Properties predicted by machine learning for materials that may not exist (not calculations):

## CsBaBiCl6 [P-31c, trigonal]
ML-r2SCAN+rVV10 results
cohesive energy: 3.57 eV/atom

## CsAs2Cl7 [P-1, triclinic]
ML-r2SCAN+rVV10 results
cohesive energy: 2.79 eV/atom

## LiCaAs [P63/mmc]
ML-DFT (r2SCAN) results
cohesive energy: 3.38 eV/atom

## MnAu4Ag2 [I4/mmm, tetragonal]
ML-DFT (r2SCAN) results
cohesive energy: 3.34 eV/atom

## Al5In2NiRu2 [P4/mmm, tetragonal]
ML-DFT (r2SCAN) results
cohesive energy: 4.38 eV/atom

## LaCaMgBi [F-43m, cubic]
ML-DFT (r2SCAN) results
cohesive energy: 3.07 eV/atom

## Pt2Cu2Au2Be2Al [I4/mmm, tetragonal]
ML-DFT (r2SCAN) results
cohesive energy: 4.59 eV/atom

## Na5(MnN2)2 [C2/m, monoclinic]
ML-r2SCAN+rVV10 results
cohesive energy: 3.26 eV/atom

## Sr3FePt5 [P2/m, monoclinic]
ML-DFT (r2SCAN) results
cohesive energy: 5.02 eV/atom

## CaAsS2F [C2/m, monoclinic]
ML-r2SCAN+rVV10 results
cohesive energy: 4.25 eV/atom

## CuZn2GeSe4 [I-42m, tetragonal]
ML-r2SCAN+rVV10 results
cohesive energy: 3.21 eV/atom

## K2BaBi2Os3O10 [Immm]
ML-DFT (r2SCAN) results
cohesive energy: 4.86 eV/atom

## K4Na6In3RuO12 [I-4]
ML-DFT (r2SCAN) results
cohesive energy: 3.84 eV/atom

## Rb2AgNbTeS3 [Cc, monoclinic]
ML-r2SCAN+rVV10 results
cohesive energy: 3.98 eV/atom

## ThGa2SiB2O10 [P-1, triclinic]
ML-DFT (r2SCAN) results
cohesive energy: 6.36 eV/atom

## Sc5Ta2Nb4 [C2/m, monoclinic]
ML-DFT (r2SCAN) results
cohesive energy: 5.52 eV/atom

## LiTiAl2 [I4/mmm]
ML-DFT (r2SCAN) results
cohesive energy: 3.57 eV/atom

## Ca2Ta2O7 [R-3m]
ML-DFT (r2SCAN) results
cohesive energy: 6.89 eV/atom

## Ta3Mo12Co [Pm-3m, cubic]
ML-DFT (r2SCAN) results
cohesive energy: 6.11 eV/atom

## BiP2S6F [C222_1, orthorhombic]
ML-r2SCAN+rVV10 results
cohesive energy: 3.44 eV/atom

## Ca6Y2ZnCu22Rh2 [C2/c, monoclinic]
ML-DFT (r2SCAN) results
cohesive energy: 3.80 eV/atom

## Ra2Sc4Mo15Os3 [R-3m, rhombohedral]
ML-DFT (r2SCAN) results
cohesive energy: 5.38 eV/atom

## Y6Lu4Ga15Ni20F5 [I-4, tetragonal]
ML-DFT (r2SCAN) results
cohesive energy: 4.68 eV/atom

## BiPbF5 [P2_1/c, monoclinic]
ML-r2SCAN+rVV10 results
cohesive energy: 4.05 eV/atom

## Sc3IrAl3Si2 [P-62m]
ML-DFT (r2SCAN) results
cohesive energy: 5.28 eV/atom

## Mn2Se [P4/nmm]
ML-r2SCAN+rVV10 results
cohesive energy: 3.72 eV/atom

## La6Ni10Sn12PtRh3 [Cmcm, orthorhombic]
ML-DFT (r2SCAN) results
cohesive energy: 4.72 eV/atom

## LiTiSe(AsSe4) [Pnma, orthorhombic]
ML-DFT (r2SCAN) results
cohesive energy: 3.46 eV/atom

## Mg2CuAl [P2_1/m, monoclinic]
ML-DFT (r2SCAN) results
cohesive energy: 2.80 eV/atom

## NbCrSi [Imma, orthorhombic]
ML-DFT (r2SCAN) results
cohesive energy: 5.26 eV/atom

## Zr3Tl2AgF15 [P-1]
ML-r2SCAN+rVV10 results
cohesive energy: 5.29 eV/atom

## Sn3SC3 [I-43m, cubic]
ML-DFT (r2SCAN) results
cohesive energy: 4.79 eV/atom